Machine-learning estimates, not calculations

Task: estimate the surrogate r2SCAN+rVV10 result for P2_1/c Ba3P14(010) with a Pnma NiSi(001) overlayer (remark: this method failed a lab check: work of separation).
Answer: work of separation 1.1 J/m²

Q: What does surrogate r2SCAN+rVV10 give for Pm-3m NbO(100) with a Fd-3m Fe3O4(100) overlayer?
A: The work of separation is 3.7 J/m².

Q: What does surrogate r2SCAN+rVV10 give for Fd-3m Si(100) with a Fm-3m Au(100) overlayer (remark: this method failed a lab check: work of separation)?
A: The work of separation is 2.5 J/m².

Q: What does surrogate r2SCAN+rVV10 give for Fe(110) deposited on V2O5(001) (remark: this method failed a lab check: a work of adhesion's change between two substrates)?
A: The work of separation is 1.6 J/m².

Task: estimate the surrogate r2SCAN+rVV10 result for I4/mmm TaNi2(001) with a Pbcn Mo2C(111) overlayer.
Answer: work of separation 4.6 J/m²

Task: estimate the surrogate r2SCAN+rVV10 result for Fm-3m CaO(100) with a Pnma MoGe2(100) overlayer (remark: this method failed a lab check: work of separation).
Answer: work of separation 0.9 J/m²

Task: estimate the surrogate r2SCAN+rVV10 result for P4/mcc TaTe4(100) with a P-62m Pt2Ge(10-10) overlayer.
Answer: work of separation 1.2 J/m²

Q: What does surrogate r2SCAN+rVV10 give for RuAl(110) deposited on ScN(001) (remark: this method failed its lab check)?
A: The work of separation is 1.8 J/m².